# Surrogate-model predictions for real and hypothetical materials (not first-principles results)

* amorphous Hf73Y27 oxynitride with 22% N: ML-r2SCAN+rVV10 (remark: a learned potential made the glass) mass per unit volume 8.52 g/cc
* amorphous Zn42Sn37Mg21 oxide: ML-r2SCAN+rVV10 (remark: a learned potential made the glass) mass per unit volume 5.69 g/cc
* amorphous 45.7Al<sub>2</sub>O<sub>3</sub>-25.2TiO<sub>2</sub>-11.8La<sub>2</sub>O<sub>3</sub>-17.3HfO<sub>2</sub> (mol%): ML-r2SCAN+rVV10 (remark: a learned potential made the glass) mass per unit volume 4.74 g/cc
* amorphous Si<sub>0.63</sub>B<sub>0.37</sub>O<sub>0.946</sub>N<sub>0.58</sub>: ML-r2SCAN+rVV10 (remark: a learned potential made the glass) mass per unit volume 2.32 g/cc
* amorphous Sb32Bi25Ti13S30: ML-r2SCAN+rVV10 (remark: a learned potential made the glass) mass per unit volume 5.75 g/cc
* amorphous Co<sub>77</sub>Zr<sub>5</sub>B<sub>18</sub>: ML-r2SCAN (remark: a learned potential made the glass) mass per unit volume 8.29 g/cc
* amorphous Si<sub>9</sub>Te<sub>30</sub>Se<sub>61</sub>: ML-r2SCAN+rVV10 (remark: a learned potential made the glass) mass per unit volume 4.57 g/cc
* amorphous Si<sub>0.56</sub>La<sub>0.28</sub>Al<sub>0.16</sub>O<sub>0.085</sub>N<sub>1.13</sub>: ML-r2SCAN+rVV10 (remark: a learned potential made the glass) mass per unit volume 4.31 g/cc
* amorphous 47.3SiO<sub>2</sub>-45.2HfO<sub>2</sub>-7.5B<sub>2</sub>O<sub>3</sub> (mol%): ML-r2SCAN+rVV10 (remark: a learned potential made the glass) mass per unit volume 5.02 g/cc
* amorphous Cu<sub>44</sub>Mo<sub>40</sub>Zr<sub>16</sub>: ML-r2SCAN (remark: a learned potential made the glass) mass per unit volume 8.84 g/cc
* amorphous P<sub>0.96</sub>Mg<sub>0.04</sub>O<sub>1.485</sub>N<sub>0.637</sub>: ML-r2SCAN+rVV10 (remark: a learned potential made the glass) mass per unit volume 2.68 g/cc
* amorphous Si<sub>0.95</sub>B<sub>0.05</sub>O<sub>1.317</sub>N<sub>0.439</sub>: ML-r2SCAN+rVV10 (remark: a learned potential made the glass) mass per unit volume 2.42 g/cc